Surrogate-model predictions

beta-Ga2O3 (space group C2/m), Ta on Ga's site next to interstitial Ga / surrogate HSE / association energy (isolated defects minus complex) for Ta$_{Ga}^{+}$ + Ga$_{i}^{2+}$ ⇌ (Ta$_{Ga}$–Ga$_{i}$)$^{3+}$: 0.37 eV
4H-carborundum (space group P6$_{3}$mc), C-site O neighboring an interstitial Li atom (O$_{C}$–Li$_{i}$) / ML-estimated HSE / association energy (isolated defects minus complex) for O$_{C}^{0}$ + Li$_{i}^{-}$ ⇌ (O$_{C}$–Li$_{i}$)$^{-}$: 1.39 eV
low quartz (silicon dioxide), Si-site Ag neighboring O-site Te (Ag$_{Si}$–Te$_{O}$) / ML-predicted HSE / association energy (isolated defects minus complex) for neutral pair from neutral constituents: 5.38 eV
rutile stannic oxide (space group P4$_{2}$/mnm), Sn-site Si neighboring Sn-site Y (Si$_{Sn}$–Y$_{Sn}$) / ML-predicted HSE / association energy (isolated defects minus complex) for Fermi level at the valence band maximum: 0.69 eV
tetragonal zirconium oxide, Ge diffusing interstitially, net charge 0 / ML-predicted HSE / migration barrier: 1.28 eV
α-aluminium oxide (space group R-3c), O-site C neighboring a missing Al atom (C$_{O}$–v$_{Al}$) / ML-HSE (remark: shallow levels aren't counted) / (-/3-) level relative to the valence band maximum: 4.65 eV
rutile titania, Ti-site B neighboring Ti-site Ge (B$_{Ti}$–Ge$_{Ti}$) / ML-predicted HSE (remark: shallow levels aren't counted) / (0/-) level relative to the valence band maximum: 0.53 eV
bixbyite yttrium(III) oxide, B diffusing interstitially, triply positive / ML-predicted r²SCAN / migration barrier: 2 eV
beta-trisilicon tetranitride (space group P6$_{3}$/m), Si-site C neighboring Si-site Na (C$_{Si}$–Na$_{Si}$) / estimated HSE (remark: shallow levels aren't counted) / (0/-) level relative to the valence band maximum: 1.32 eV
diamond-cubic germanium, Au substitutional neighboring an interstitial O atom (Au$_{Ge}$–O$_{i}$) / ML-predicted HSE / association energy (isolated defects minus complex) for Au$_{Ge}^{-}$ + O$_{i}^{0}$ ⇌ (Au$_{Ge}$–O$_{i}$)$^{-}$: 0.44 eV
w-aluminium nitride, N-site C neighboring N-site P (C$_{N}$–P$_{N}$) / ML-HSE / association energy (isolated defects minus complex) for C$_{N}^{+}$ + P$_{N}^{+}$ ⇌ (C$_{N}$–P$_{N}$)$^{2+}$: 1.57 eV
tetragonal SrTiO3 (space group I4/mcm), In on Ti's site next to a vacancy of Ti / ML-HSE / association energy (isolated defects minus complex) for neutral pair from neutral constituents: 0.31 eV